Surrogate-model predictions

[surrogate r2SCAN+rVV10] CoSn2(100) on LaRu2(111): interfacial work of separation = 2.52 J m⁻²
[surrogate r2SCAN+rVV10] Ag3Sn(001) on ZrSiO4(110) (remark: this method failed a lab check: work of separation): interfacial work of separation = 0.46 J m⁻²
[surrogate r2SCAN+rVV10] VB(010) on Ni2In3(01-11): interfacial work of separation = 3.75 J m⁻²
[surrogate r2SCAN+rVV10] F-43m GaP(110) on Ia-3 Gd2O3(110): interfacial work of separation = 1.3 J m⁻²
[surrogate r2SCAN+rVV10] HfRu(100) on ScVO4(101) (remark: this method failed a lab check: work of separation): interfacial work of separation = 3.36 J m⁻²
[surrogate r2SCAN+rVV10] Fm-3m Co2MnSi(110) on Fm-3m Rb2Se(110) (remark: this method failed a lab check: work of separation): interfacial work of separation = 0.99 J m⁻²
[surrogate r2SCAN+rVV10] Zr3Si(110) on CoAl(110): interfacial work of separation = 3.8 J m⁻²
[surrogate r2SCAN+rVV10] SiC(10−10) (4H structure)–Ba(110) interface (remark: this method failed its lab check): interfacial work of separation = 2.31 J m⁻²
[surrogate r2SCAN+rVV10] BeAl2O4(101) (olivine structure)–Rh(001) interface (remark: this method failed a lab check: a work of adhesion's change between two substrates): interfacial work of separation = 1.91 J m⁻²
[surrogate r2SCAN+rVV10] MgCu2(111) on Zr2Ni(101): interfacial work of separation = 3.41 J m⁻²
[surrogate r2SCAN+rVV10] In(110) on CuCl(110) (remark: this method failed a lab check: work of separation): interfacial work of separation = 0.55 J m⁻²
[surrogate r2SCAN+rVV10] Ti2N(210) on Al(111): interfacial work of separation = 2.9 J m⁻²
[surrogate r2SCAN+rVV10] Rh(100) on NbO(100): interfacial work of separation = 5.39 J m⁻²
[surrogate r2SCAN+rVV10] Pm-3m Cu3Au(111) on P-6m2 ZrTe(10-10): interfacial work of separation = 1.06 J m⁻²
[surrogate r2SCAN+rVV10] Bi2O2Se(112) on CaGe2O5(100): interfacial work of separation = 0.87 J m⁻²
[surrogate r2SCAN+rVV10] YPt2(111) on PdCoO2(0001): interfacial work of separation = 5.09 J m⁻²